NaZn2ScO4 in R-3m, no. 166 was studied in ML-r2SCAN + spin-orbit coupling, where its VB spin splitting equals 0.00 meV.
Within ML-r2SCAN + spin-orbit coupling, LiB4GaO8 in Cmmm is found to have a VB spin splitting of 0.00 meV.
Within ML-r2SCAN + spin-orbit coupling, Cs3RbIn2Cl6 in C2/m, no. 12 is found to have a VB spin splitting of 0.00 meV.
C10H6Cl4GaNSe2 in P-1 was studied in ML-r2SCAN + spin-orbit coupling, where its VB spin splitting equals 0.00 meV.
ThVO4F in C2/m, no. 12 was studied in ML-r2SCAN + spin-orbit coupling, where its VB spin splitting equals 0.00 meV.
Zn2P2S6 in P-1 was studied in ML-r2SCAN + spin-orbit coupling, where its VB spin splitting equals 0.00 meV.
Within ML-r2SCAN + spin-orbit coupling, C10H24Br6Ga2N2 in P-1, no. 2 is found to have a VB spin splitting of 0.00 meV.
FeSBr in Pmmn was studied in ML-r2SCAN + spin-orbit coupling, where its VB spin splitting equals 0.00 meV.